ML estimates for known or invented materials (not simulated directly)

compound & symmetry & case & method & remark & result \\
\hline
SrMgNi11Ir2 & Cmmm, #65 & (010) surface & ML-RPBE & - & nitrogen adsorption energy calculated with the RPBE functional -0.20 eV \\
Mo5Ge2As2 & C2/m, #12 & - & ML-PBEsol & - & enthalpy of formation -0.18 eV/atom \\
AgInP2Se6 & P-31c, #163 & - & ML-HSE06 & - & ion-clamped dielectric constant 7.22 \\
non-crystalline Si0.45La0.29Y0.26Ox & - & - & ML-r²SCAN with HSE06's shift & a learned potential made the glass; this method failed a lab check & estimated optical gap E_opt from Tauc extrapolation 6.20 eV \\
silver niobate/lead titanate, coherently strained to (001)-oriented LSAT & - & - & an ML model of a dielectric-dependent hybrid with spin–orbit coupling & this method failed a lab check & Ev(first layer) - Ev(second layer) -0.21 eV \\
CdTi3N & I41/amd & - & ML-r2SCAN & - & B0 148 GPa \\
ordered Mg2Si0.5Ge0.5O4 & P1, #1 & - & ML-r²SCAN+rVV10 & - & isotopically pure average lattice thermal conductivity at 300 K (r2SCAN, BTE) 9.5 W/mK \\
BaSnSb2S6 & Cc, #9 & (31-1) surface & ML-r2SCAN & - & valence band maximum below the vacuum level 5.50 eV \\
ordered Cs0.25Rb0.75LaS2 & Cc, #9 & - & ML-r²SCAN+rVV10 & - & conduction-band effective mass 0.86 m_e \\
amorphous Si62Mg38 oxynitride with 8% N & - & - & ML-HSE06 & a learned potential made the glass & estimated electronic gap counting tail states 4.79 eV \\
amorphous SiO2–HfO2 dielectric stack incorporating a layer of Be–Ra–O with cation fractions of 50% Be and 50% Ra & - & - & ML-r2SCAN & a learned potential made the glass; this method failed a lab check; the HfO2 is largely crystalline & threshold voltage shift -0.669 V \\
monolayer PtSe2 on Ru(11-20) & - & - & ML-r²SCAN+rVV10 & - & work of adhesion W_adh for rigid separation 3.88 J m⁻² \\